Cd2RuCl6 (C2/m, no. 12)
functional: ML-r²SCAN+rVV10
m_h: 5.1 m_0

Mo3W2S15 (Pc, no. 7)
functional: ML-r²SCAN
m_h: 2.35 m_0

AgThNTe (P4/nmm, no. 129)
functional: ML-r²SCAN
m_h: 0.43 m_0

Rb10Ca2In2HgBr18 (C2/m, no. 12)
functional: ML-r²SCAN+rVV10
m_h: 7.8 m_0

Na2Y2Mg5NpSe3S8 (P1, no. 1)
functional: ML-r²SCAN+rVV10
m_h: 4.7 m_0

Re14H12N2O4Sr (P-1, no. 2)
functional: ML-r²SCAN+rVV10
m_h: 5.2 m_0

Rb3Pm2ErTe6 (C2/m, no. 12)
functional: ML-r²SCAN+rVV10
m_h: 0.54 m_0

Al6Zn3As6Se3S (P-1, no. 2)
functional: ML-HSE06 with spin-orbit coupling where it matters, averaged at 300 K
⟨m_h*⟩ (HSE06): 0.60 m_0

Y2(TeO4)3 (R-3c, no. 167)
functional: ML-r²SCAN
m_h: 5.7 m_0

La3BiSc4O12 (Pm, no. 6)
functional: ML-r²SCAN
m_h: 2.54 m_0

Cs2RbLuF6 (Fm-3m, no. 225)
functional: ML-r²SCAN
m_h: 9.7 m_0

FrCaCl3 (Ibam)
functional: ML-r²SCAN+rVV10
m_h: 3.6 m_0

CdC4O4·2H2O (P21/c, no. 14)
functional: ML-r²SCAN
m_h: 3.6 m_0

Ba4Cd3O9 (P1)
functional: ML-r²SCAN
m_h: 3.6 m_0

SrPo2O5(SeO3)2 (P-1, no. 2)
functional: ML-r²SCAN+rVV10
m_h: 3.13 m_0

Rb2NaPbCl5 (Cmc21, no. 36)
functional: ML-r²SCAN+rVV10
m_h: 2.17 m_0

BaCo2Sn4O11 (C2/c, no. 15)
functional: ML-r²SCAN+U+rVV10
m_h: 7.9 m_0

SrEr2S4 (Pnma)
functional: ML-r²SCAN+rVV10
m_h: 0.89 m_0

K2Pd3PtS6 (P-3m1, no. 164)
functional: ML-r²SCAN
m_h: 2.40 m_0

Ca3PSb (Pm-3m)
functional: ML-r²SCAN
m_h: 0.303 m_0

BaHF3 (P21/c, no. 14)
functional: ML-r²SCAN
m_h: 13.0 m_0

RbK2PdO4 (I-4m2, no. 119)
functional: ML-r²SCAN
m_h: 9.3 m_0

TlMgInBr6 (P312)
functional: ML-r²SCAN+rVV10
m_h: 0.99 m_0

YCuSnTe3 (R32, no. 155)
functional: ML-r²SCAN+rVV10
m_h: 0.54 m_0